A fitted model's guesses for real and hypothetical materials

ML-r2SCAN+rVV10 run on Pm-3m SrTiO3(110) on Pa-3 RuS2(100) (remark: this method failed a lab check) finished: interface separation energy = 1.14 J/m2
ML-r2SCAN+rVV10 run on Pm-3m LaMg(110) on P63/mmc Re(0001) (remark: this method failed a lab check) finished: interface separation energy = 3.00 J/m2
ML-r2SCAN+rVV10 run on SiC (111)A (F-43m)/cubic SrO (100) (remark: this method failed a lab check) finished: interface separation energy = 2.05 J/m2
ML-r2SCAN+rVV10 run on TiSi2 (010) (Cmcm)/C-type Gd2O3 (110) (remark: this method failed a lab check) finished: interface separation energy = 1.64 J/m2